1. C3H3F3NNaO3S [Pnma]: ML-HSE06 hybrid DFT electronic permittivity 2.10
2. tetragonal Hg3Tl2SeI6Cl9 [I-4m2]: ML-r²SCAN and r²SCAN+rVV10 electronic permittivity 5.18
3. orthorhombic Cd2ZnAl3Te5Se3 [Amm2]: ML-r²SCANh electronic permittivity 6.49
4. orthorhombic rubidium magnesium telluride (Rb6MgTe4) [P212121]: ML-r²SCAN and r²SCAN+rVV10 electronic permittivity 3.73
5. orthorhombic CaAlBr5·2H2O [Imma]: ML-HSE06 hybrid DFT electronic permittivity 2.87
6. triclinic Y(HSO4)3·H2O [P-1]: ML-r2SCAN meta-GGA electronic permittivity 2.44
7. monoclinic SnSO4F2 [P21/c]: ML-HSE06 hybrid DFT electronic permittivity 2.49
8. triclinic Sc2SbS5 [P-1]: ML-r²SCAN and r²SCAN+rVV10 electronic permittivity 8.4
9. FeGe4P4Ru3 [Pm]: ML-r2SCAN meta-GGA electronic permittivity 20.7
10. monoclinic TaAg2O3F [C2/c]: ML-r2SCAN meta-GGA electronic permittivity 4.59
11. orthorhombic AgHF3 [Cmcm]: ML-r²SCAN and r²SCAN+rVV10 electronic permittivity 4.32
12. Mg2BeS3 [Cc]: ML-r2SCAN meta-GGA electronic permittivity by r2SCAN 4.19
13. monoclinic Cd2Zn15Sc4BaS24 [C2/m]: ML-HSE06 hybrid DFT electronic permittivity 5.65
14. trigonal calcium beryllium phosphide (CaBe2P2) [P-3m1]: ML-HSE06 hybrid DFT electronic permittivity 8.3
15. trigonal TaAl3Ca3Ge2O14 [P321]: ML-HSE06 hybrid DFT electronic permittivity 3.10
16. trigonal sodium cadmium scandium telluride (NaCd6ScTe8) [P-3m1]: ML-r2SCAN meta-GGA electronic permittivity by r2SCAN 7.62
17. CaCeAs2 [R-3m]: ML-r2SCAN meta-GGA electronic permittivity 13.5
18. trigonal sodium lanthanum cadmium selenide (NaLaCd2Se4) [P-3m1]: ML-r2SCAN meta-GGA electronic permittivity by r2SCAN 5.94
19. monoclinic ordered Cd0.25Zn0.75O [Cm]: ML-r²SCANh electronic permittivity 4.31
20. HgMg3Te4 [P-4m2]: ML-r²SCAN and r²SCAN+rVV10 electronic permittivity 6.30
21. tetragonal KBTe2 [I4/mcm]: ML-r²SCAN and r²SCAN+rVV10 electronic permittivity 6.02
22. cubic Cs2MgFeC6N6 [Fm-3m]: ML-r2SCAN meta-GGA electronic permittivity 2.86
23. CaZn3(CO3)4 [R32]: ML-r2SCAN meta-GGA electronic permittivity by r2SCAN 3.04
24. triclinic W3In2Li2TeO16 [P1]: ML-r2SCAN meta-GGA electronic permittivity by r2SCAN 4.38